According to ML-r2SCAN, Y9MnCo2Pt24 in R3m has a width of the photon-energy range with hyperbolic dispersion of 0.000 eV.

At the ML-r²SCAN+rVV10 level, ErLaSb5Se2 in P6_3/mmc shows a width of the photon-energy range with hyperbolic dispersion of 0.098 eV.

At the ML-r²SCAN+rVV10 level, NiSr in R-3m shows a width of the photon-energy range with hyperbolic dispersion of 0.000 eV.

According to ML-r2SCAN, Ca8Ni2Zn in R3m has a width of the photon-energy range with hyperbolic dispersion of 0.000 eV.